Estimated by a model fitted to DFT

I41/amd WB(001) on Pm-3m ScRh3(100) / ML-r2SCAN+rVV10 / work of separation W_sep 5.01 J m-2